Ra₂SiO₄ (space group Pnma, no. 62) by an ML model of a calculation of effective masses (r2SCAN on HSE06's structure, without spin-orbit coupling) -> average effective mass of holes 4 mₑ
Bi2Ge6Se9 (space group Cmcm) by ML-r2SCAN+rVV10 -> mh* 0.32 mₑ
Ca3HoRhO6 (space group R-3c) by ML-r2SCAN meta-GGA -> mh* 4 mₑ
C₂₂H₁₄Br₂O (space group Pc, no. 7) by ML-r2SCAN+rVV10 -> mh* 7 mₑ
Tc₇MoSe₁₄S₂O₄₈ (space group P2₁, no. 4) by ML-r2SCAN+U -> mh* 23 mₑ
Rb2CeAg2Se4 (space group C2/m) by ML-r2SCAN+rVV10 -> mh* 1.3 mₑ
Cs₅SnTeAsH₂ (space group P2₁/m, no. 11) by ML-r2SCAN+rVV10 -> mh* 2.3 mₑ
C₁₆H₆S₆ (space group Imma, no. 74) by ML-r2SCAN+rVV10 -> mh* 4 mₑ
RbNa₂Mg₂VCl₂₀ (space group Immm, no. 71) by ML-r2SCAN+rVV10 -> mh* 4 mₑ
K₂LaLuS₄ (space group P3̄m1, no. 164) by ML-r2SCAN+rVV10 -> mh* 1.4 mₑ
FrCuInF₆ (space group Imma, no. 74) by ML-r2SCAN meta-GGA -> mh* 8 mₑ
RuCr₁₂O₂₀ (space group I23, no. 197) by ML-r2SCAN, averaged at 300 K, over all directions -> average effective mass of holes 10 mₑ
Ta₂MnF₁₂ (space group P1̄, no. 2) by ML-r2SCAN+U+rVV10 -> mh* 38 mₑ
Hf7TiI32 (space group Pbam) by ML-r2SCAN+rVV10 -> mh* 2.7 mₑ
GeInMoF₆ (space group P312, no. 149) by ML-r2SCAN+U -> mh* 2.1 mₑ
Gd2Y2O4TeF2 (space group R-3m) by ML-r2SCAN meta-GGA -> mh* 0.8 mₑ